Li₂CrF₅ [P4/mmm, tetragonal] | ML-r2SCAN+U | m_e* along c 1.28 mₑ
InGeSe2 [Pmc21] | ML-HSE06 | predicted band gap including spin-orbit coupling 0.62 eV
Fe₂OsAl [Imma, orthorhombic] | ML-r2SCAN | Fermi-level density of states g(E_F) in the presence of SOC 0.483 per eV per atom
Ag₂InAlTe₄ [I4̄2m, tetragonal] | ML-r2SCAN and r2SCAN+rVV10 | electronic part of the polarisability (α_el) 44.6 Å³ per formula unit
Ag3Br2Cl [P3m1] | ML-r2SCAN+rVV10 | m_n* parallel to the (001) plane 0.269 mₑ
Ba₃Sr₂CuAg₃Ge₅ [P4/mmm, tetragonal] | ML-r2SCAN | spin polarization at the Fermi level -1 %
Al₂PdZn₂P₃ [P6₃/mmc, hexagonal] | ML-r2SCAN | real part of the dielectric function at 633 nm 9.1
PdSn₃O₈ [Cmmm, orthorhombic] | ML-HSE06 | predicted min. direct gap 2.52 eV